Surrogate-model predictions for possibly hypothetical materials (not simulated directly):

Au₇Cl₄₈Cs₁₆K₇RbYb (I4/mmm, No. 139)
functional: ML-r²SCAN+rVV10
effective hole mass: 9.2 m0

Cs₂HIO (P2₁/m, No. 11)
functional: ML-r²SCAN+rVV10
effective hole mass: 4.8 m0

Sr2LiMg4Mn2H17 (Cc)
functional: ML-DFT-r2SCAN
effective hole mass: 13.2 m0

GeAs2O6 (R3)
functional: ML-HSE06 with spin-orbit coupling where it matters, averaged at 300 K, over all directions
⟨mh*⟩ (HSE06): 1.67 m0

C₁₈H₄CuF₁₀N₂O₄ (P1̄, No. 2)
functional: ML-r²SCAN+rVV10
effective hole mass: 15.5 m0

C18H18GeSn (P-1)
functional: ML-r²SCAN+rVV10
effective hole mass: 8.5 m0

Fe₂O₁₃RhSr₄V₂ (P1̄, No. 2)
functional: ML-r²SCAN+U
effective hole mass: 3.3 m0

RbSb2(V2O7)2 (P-1)
functional: ML-DFT-r2SCAN
effective hole mass: 7.9 m0

BaCo₃CuNi₃O₁₁Rh (P4/nmm, No. 129)
functional: ML-r²SCAN+U
effective hole mass: 2.82 m0

Ca₃Cr₃Cu₂O₁₆ (Fmmm, No. 69)
functional: ML-r²SCAN+U
effective hole mass: 5.4 m0

Cl₈CsIn₃ (P3̄m1, No. 164)
functional: ML-r²SCAN+rVV10
effective hole mass: 5.8 m0

C₁₆H₁₂Cl₂OS (P2₁, No. 4)
functional: ML-r²SCAN+rVV10
effective hole mass: 8.6 m0